# Properties predicted by machine learning for materials that may not exist (not simulated directly)

According to ML-DFT-r2SCAN, CsBaNpO4 (I4mm, no. 107) has a hole effective mass m_h* of 3.4 m₀.